# Estimates from a network trained on simulations

compound & theory & remark & density ρ [g/cm^3] \\
\hline
a-Zn15.8Sn11.1Si6.7Ga5.9O60.4 & ML-r2SCAN+rVV10 & a learned potential made the glass & 5.3 \\
FeAlWB amorphous alloy (atomic ratio Fe:Al:W:B = 47:37:7:9) & ML-DFT-r2SCAN & a learned potential made the glass & 6.5 \\
CoMoPC amorphous alloy (atomic ratio Co:Mo:P:C = 50:17:21:12) & ML-DFT-r2SCAN & a learned potential made the glass & 7.9 \\
amorphous Ge20P13Hf48Se19 & ML-r2SCAN+rVV10 & a learned potential made the glass & 10.0 \\
a-Hf21.5Ge9.3Mg3.8O65.4 & ML-r2SCAN+rVV10 & a learned potential made the glass & 7.6 \\
a-In25.6Ge12O62.4 & ML-r2SCAN+rVV10 & a learned potential made the glass & 6.1 \\
a-CoNbSiN (atomic ratio Co:Nb:Si:N = 35:7:31:27) & ML-DFT-r2SCAN & a learned potential made the glass & 5.9 \\
FeCaLaP amorphous alloy (atomic ratio Fe:Ca:La:P = 63:10:8:19) & ML-DFT-r2SCAN & a learned potential made the glass & 5.8 \\
a-Si–Sc–Al–O–N (24.3 at.% Si, 9.8 at.% Sc, 5.1 at.% Al, 40.8 at.% O and 20.1 at.% N) & ML-r2SCAN+rVV10 & a learned potential made the glass & 3.0 \\
a-Hf–Si–P–O–N (21.2 at.% Hf, 9.5 at.% Si, 4.6 at.% P, 48.6 at.% O and 16.2 at.% N) & ML-r2SCAN+rVV10 & a learned potential made the glass & 6.9 \\
amorphous Ge65Hf14Zr21 & ML-DFT-r2SCAN & a learned potential made the glass & 7.8 \\
a-InAsS (atomic ratio In:As:S = 23:44:33) & ML-r2SCAN+rVV10 & a learned potential made the glass & 4.6 \\
WLa amorphous alloy (atomic ratio W:La = 72:28) & ML-DFT-r2SCAN & a learned potential made the glass & 12.8 \\
a-Pb20.5Zr14.1Ge5.6O59.8 & ML-r2SCAN+rVV10 & a learned potential made the glass & 6.7 \\
a-Zr28.2Al6.2O65.6 & ML-r2SCAN+rVV10 & a learned potential made the glass & 5.2 \\
a-SnGeSiTe (atomic ratio Sn:Ge:Si:Te = 15:17:17:51) & ML-r2SCAN+rVV10 & a learned potential made the glass & 5.2 \\
a-Si–Al–Y–O–N (20.6 at.% Si, 10.1 at.% Al, 8.2 at.% Y, 46.5 at.% O and 14.7 at.% N) & ML-r2SCAN+rVV10 & a learned potential made the glass & 3.4 \\
a-Ca26.2Sc19O54.8 & ML-r2SCAN+rVV10 & a learned potential made the glass & 3.3 \\
a-Pb15.8Bi14.6Nb9.1O60.5 & ML-r2SCAN+rVV10 & a learned potential made the glass & 7.5 \\
amorphous Nb85Zr15 oxide & ML-r2SCAN+rVV10 & a learned potential made the glass & 4.4 \\
amorphous Si70Al30 oxynitride with 33% N & ML-r2SCAN+rVV10 & a learned potential made the glass & 2.8 \\
a-Al–La–O–N (30.7 at.% Al, 13.8 at.% La, 32.7 at.% O and 22.7 at.% N) & ML-r2SCAN+rVV10 & a learned potential made the glass & 4.4 \\
a-Ta18.8La13.6O67.5 & ML-r2SCAN+rVV10 & a learned potential made the glass & 7.3 \\
TiNbCo amorphous alloy (atomic ratio Ti:Nb:Co = 62:20:18) & ML-DFT-r2SCAN & a learned potential made the glass & 6.1 \\